Task: estimate the ML-DFT-r2SCAN result for a (31-1) slab of monoclinic calcium silver zinc oxide (Ca9Ag2Zn4O14) in C2/m, #12.
Answer: valence band maximum below the vacuum level 4.02 eV

Task: estimate the ML-DFT-r2SCAN result for a (0001) slab of rhombohedral gadolinium molybdenum oxide (Gd6MoO12) in R-3, #148.
Answer: valence band maximum below the vacuum level 5.79 eV